| Formula | Space group | System | Functional | Remark | Charge-state transition level (+/0) referenced to the VBM [eV] |
|---|---|---|---|---|---|
| Y2Zr3Ti6Au2S22 | P-31m | S on Ti's site | ML-r2SCAN+rVV10 with HSE06 band edges | further charges may be stable | 0.4 |
| BaMo4O8(PO4)2 | I-42m | Re-on-Mo substitution (Re_Mo) | ML-hybrid DFT (HSE06) | further charges may be stable | 1.0 |